GaNaI$_{3}$ in P2$_{1}$/m, #11 was studied in ML-r2SCAN+rVV10, where its electron effective mass equals 1.15 m0. Within ML-r2SCAN+rVV10, Sr$_{2}$OF$_{3}$ in C2/m, #12 is found to have an electron effective mass of 1.22 m0. NaAgThO3 in No. 11 was studied in ML-r2SCAN meta-GGA, where its electron effective mass equals 0.88 m0. Li$_{4}$RbNaAs$_{2}$ in Pmm2, #25 was studied in ML-r2SCAN+rVV10, where its electron effective mass equals 0.224 m0.